Values estimated by a neural network for possibly hypothetical materials (not calculations).

When orthorhombic Cu9VZr2 (Pmmm) is calculated with ML-r²SCAN, the intrinsic resistivity at 300 K is 50 μΩ cm.